Within ML-r²SCAN, Ti2Y (space group I4/mmm, No. 139) is found to have a spectral reflectance R(λ) at 650 nm of 56.6 %.
Within ML-r²SCAN, Cu5HfRh12Sn5Ta (space group Immm, No. 71) is found to have a spectral reflectance R(λ) at 650 nm of 53.8 %.